Machine-learning estimates, not calculations

crystal  space group  system  method  remark  result
InGaZnO4  P2/m  nearest-neighbour configuration of substitutional Si on the In site and the Ca_Ga substitutional defect, an ordered alloy  ML-HSE06  -  binding energy with the Fermi level at the conduction band's bottom 0.63 eV
zircon-type HfSiO4  -  yttrium replacing a silicon atom next to a zinc atom occupying a hafnium site  ML-HSE06  -  Fermi-level-dependent binding energy at the valence band's top 1.05 eV
anatase TiO2  -  Mn on Ti's site next to interstitial Co  ML-HSE06  -  binding energy in the neutral charge state 1.6 eV
cubic Y2O3  Ia-3  first-neighbour pair formed by Ti on the Y sublattice and the O monovacancy  surrogate HSE06  shallow levels aren't counted  ε(+3/+2) above the valence band maximum 3.09 eV